Predictions of a model fitted to DFT for known or invented materials.

compound	symmetry	functional	result
ScGaPdS4	P2/c	ML-r2SCAN+rVV10 and r2SCAN	polaron mass for electrons 0.76 mₑ
Fd-3m Fe3O4(111) on P-3m1 Pd3P2S8(0001)	-	ML-r2SCAN+rVV10	interfacial dipole shift -0.81 eV
tetragonal Hf₂Pt₂GaSb	I4̄2d, no. 122	ML-r2SCAN	density of states effective mass for electrons 1.70 mₑ
monoclinic CsNaH₆C₁₂O₄	Cm, no. 8	ML-r2SCAN+rVV10	predicted hydrostatic deformation potential of the lowest direct gap (dE/d ln V) 0.91 eV